Source of all values: a machine-learned model estimating the named method's output, not calculations or measurements. Some random noise has been added.

In the ML-predicted r²SCAN+rVV10 description of Pd2Si (10-11) covered first with 11.0 atoms of C per square nanometre and then with Sn (100) (remark: this method has passed no lab check, and failed one on pairs that react), the interfacial work of separation (both surfaces relaxed, impurity retained by the one that binds it more strongly) is about 0.9 J m-2.
Density functional theory with ML-predicted r²SCAN+rVV10 puts the relaxed work of separation (impurity left on the energetically preferred surface) for the Mo (110)-on-LaOCl (001) interface carrying 0.17 ML of O (remark: this method failed a lab check: a work of adhesion's change between two substrates) at 1.1 J m-2.
At the ML-predicted DFT (r2SCAN) level, the work of separation after relaxation for TiN (001) deposited over 6.7 atoms of S per square nanometre on Mo5Si3 (101) (remark: not checked against measurements) is 0.8 J m-2.
Checked the ML-predicted DFT (r2SCAN) relaxed separation work for the Ba (110)/Y-terminated YB2 (11-21) junction incorporating Si impurities at 6.7e14 cm⁻² (remark: not checked against measurements) and got about 1.4 J m-2.
Based on ML-predicted DFT (r2SCAN), the interfacial work of separation (both surfaces relaxed, impurity retained by the one that binds it more strongly) for the Rh (111)/VN (001) interface after the addition of 0.25 ML of Si (remark: not checked against measurements) is estimated at 1.4 J m-2.
